Machine-learning estimates, not calculations

| compound | theory | remark | work of separation W_sep [J/m^2] |
|---|---|---|---|
| NbSi2 (10-10) (P6_222) with a TaIr3 (100) (Pm-3m) overlayer | ML-predicted r2SCAN+rVV10 | - | 5.41 |
| Y2Si2O7 (010) (C2/m) with a PdTe (10-10) (P6_3/mmc) overlayer | ML-predicted r2SCAN+rVV10 | this method failed a lab check: work of separation | 0.48 |
| GaGeTe (0001) (R-3m) with a BaCu2Se2 (101) (Pnma) overlayer | ML-predicted r2SCAN+rVV10 | - | 0.3 |
| TaO2 (110) (P4_2/mnm) with an Ag (100) (Fm-3m) overlayer | ML-predicted r2SCAN+rVV10 | - | 1.15 |
| ZnSnAs2 (110) (I-42d) with a PtCoO2 (01-12) (R-3m) overlayer | ML-predicted r2SCAN+rVV10 | this method failed a lab check: work of separation | 1.49 |
| C (110) (Fd-3m) with a Ni5Ge3 (100) (C2) overlayer | ML-predicted r2SCAN+rVV10 | this method failed a lab check: work of separation | 3.79 |
| LaB6 (111) (Pm-3m) with a BaAg5 (0001) (P6/mmm) overlayer | ML-predicted r2SCAN+rVV10 | - | 1.57 |
| P63/mmc Ti2InN(0001) on R-3 ZnTiO3(0001) | ML-predicted r2SCAN+rVV10 | this method failed a lab check: work of separation | 3.09 |
| TbAsO4 (100) (I4_1/amd) with a Li2AgSb (110) (F-43m) overlayer | ML-predicted r2SCAN+rVV10 | - | 1.06 |
| Ba2Bi2O5 (100) (P2_1/c) with a Ti (10-10) (P6_3/mmc) overlayer | ML-predicted r2SCAN+rVV10 | this method failed a lab check: work of separation | 3.48 |
| Pm-3m HoMg(110) on Fd-3m MgIn2S4(100) | ML-predicted r2SCAN+rVV10 | this method failed a lab check: work of separation | 2.69 |
| Pt3Sn (111) bonded to MoO2 (100) | ML-predicted r2SCAN+rVV10 | this method has passed no lab check, and failed one on pairs that react | 1.68 |
| Cmcm CrB(111) on Pm-3m BaSnO3(100) | ML-predicted r2SCAN+rVV10 | this method failed a lab check: work of separation | 1.69 |
| P4/mmm CuAu(001) on P4/mbm RbAlF4(001) | ML-predicted r2SCAN+rVV10 | this method failed a lab check: work of separation | 0.19 |
| Nb3Au (110) (Pm-3n) with a NbN (100) (Fm-3m) overlayer | ML-predicted r2SCAN+rVV10 | - | 3.35 |
| NiSb (10-11) (P6_3/mmc) with an Au (100) (Fm-3m) overlayer | ML-predicted r2SCAN+rVV10 | - | 2.59 |